Formula, Space group, System, Theory, Remark, Result
interface of Al0.5In0.5As with cadmium sulfide grown on InP(001), -, -, ML-HSE06 with spin–orbit coupling, this method failed a lab check, valence band offset of In0.5Al0.5As with respect to CdS 1.15 eV
copper diselenide (001) deposited on calcium dialuminate (110), -, -, ML-r2SCAN+rVV10 with HSE06 band edges, this method failed a lab check, electron barrier height 3.33 eV
ordered ZnSiAs1.5P0.5, "C2, #5", "Hf incorporated on the Zn sublattice, growth conditions most conducive to defect formation", ML-r2SCAN with HSE06 band edges, further charges may be stable, formation energy ΔEf with the Fermi level at the center of the bandgap 3.00 eV
ordered InSb0.5P0.5(001), "P-4m2, #115", -, ML-r2SCAN, -, IP 4.86 eV
Zn3Co5(110), "Cmmm, #65", -, ML-r2SCAN, -, specific surface energy 1.86 J m-2
ordered Sr0.5Ca0.5AlIO6, "P-1, #2", -, ML-r2SCAN, -, CBM effective mass 0.68 m_0
"hafnium disulfide (0001) with a copper aluminum disulfide (110) overlayer, lattice match 2", -, -, ML-r2SCAN+rVV10 with HSE06 band edges, -, valence band offset of CuAlS2 with respect to HfS2 0.57 eV
interface between cobalt(0001) and Li-terminated lithium aluminate (101) (γ-LiAlO2 structure), -, -, ML-r2SCAN+rVV10, this method failed a lab check, work of separation (WoS) 0.78 J m-2
amorphous Al48Si29B23 oxide, -, -, ML-r2SCAN+rVV10, a learned potential made the glass, formation energy per atom -2.95 eV per atom
interface of GaP0.3125As0.6875 with Al0.5In0.5P grown on Zn0.625Cd0.375Se(001), -, -, ML-HSE06 with spin–orbit coupling, this method failed a lab check, valence band offset of GaAs0.6875P0.3125 with respect to In0.5Al0.5P 0.69 eV
"amorphous Si-Y-La-O-N (cation ratio Si:Y:La = 68:19:13, N/(N+O) = 0.26)", -, -, an ML model of a learned potential, -, density 3.71 g/cm^3
In2CdSe4, "I-4, #82", calculated at 300 K, ML-r2SCAN+rVV10, -, isotopically pure lattice thermal conductivity 3.7 W/m-K
amorphous Ge12Si13Te47S28, -, -, ML-HSE06, a learned potential made the glass, predicted band gap excluding tail states 1.73 eV
La2Ge2Al(001), "Immm, #71", -, ML-RPBE, -, ΔE_ads(OH) at the RPBE level -1.68 eV
amorphous Ga60Mg40 oxynitride with 50% N, -, -, ML-r2SCAN+rVV10, a learned potential made the glass, formation energy per atom -1.50 eV per atom
Si9Ag4Ru2, "Pca2_1, #29", -, ML-r2SCAN, -, ΔEf -0.04 eV per atom
"amorphous Fe–Mo–B (65 at.% Fe, 14 at.% Mo and 21 at.% B)", -, -, ML-r2SCAN, a learned potential made the glass, formation energy per atom 0.08 eV per atom
PtY2O5(100), "C2/m, #12", -, ML-r2SCAN, -, specific surface energy 1.19 J m-2
Ni2Ge3(10-13), "P6_3/mmc, #194", -, ML-r2SCAN, -, electron work function 4.61 eV
TiIrSi, "P-62m, #189", -, ML-r2SCAN, -, electrical resistivity at 300 K 134 μΩ cm
O3CBi, "Pm-3m, #221", -, ML-r2SCAN+rVV10, -, incompressibility 114 GPa
Pd3ScY2, "P-3m1, #164", -, ML-HSE06, -, predicted band-gap energy 0.00 eV
TaY3O7, "C222_1, #20", W incorporated on the Ta sublattice, ML-DD-RSH-CAM, further charges may be stable, ε(1+/0) − Ev 3.74 eV
La5In2Ge3Te9, I-4, -, ML-HSE06, -, predicted band-gap energy 0.00 eV